Surrogate-model predictions

GaN (P6_3mc), Sr–vacancy pair moving on the Ga sublattice, wurtzite, -4 charge state
functional: estimated DFT (r2SCAN)
migration barrier: 2.57 eV

SiO2 (P3221), N migration by the interstitial mechanism, α-quartz, charge +3
functional: ML-estimated DFT (r2SCAN)
migration barrier: 1.36 eV

rutile GeO2 (P4_2/mnm), Al–C complex (AlGe–CO)
functional: ML-hybrid DFT (HSE06)
pairing energy for Al(Ge)′ + C(O)× → (Al(Ge)–C(O))′ (energy released on pairing): -0.33 eV

sinoite (Si2N2O), Fe–C complex (Fe(Si)–C(i))
functional: surrogate hybrid DFT (HSE06)
remark: shallow levels aren't counted
E(0/-) - E_VBM: 3.28 eV

diamond-cubic Ge (Fd-3m), B–Na complex (B(Ge)–Na(i))
functional: ML-hybrid DFT (HSE06)
pairing energy for B(Ge)′ + Na(i)• → (B(Ge)–Na(i))× (energy released on pairing): 0.26 eV

ZnSe (F-43m), Sc–vacancy pair moving on the Zn sublattice, zinc-blende, -1 charge state
functional: surrogate DFT (r2SCAN)
migration barrier: 1.5 eV

beta-Si3N4, Nb–P complex (NbSi–PSi)
functional: ML-estimated hybrid DFT (HSE06)
pairing energy for neutral defects (energy released on pairing): 1.84 eV

monoclinic ZrO2 (P2_1/c), P–F complex (P(O)–F(i))
functional: ML-hybrid DFT (HSE06)
pairing energy for P(O)′ + F(i)′ → (P(O)–F(i))′′ (energy released on pairing): 0.22 eV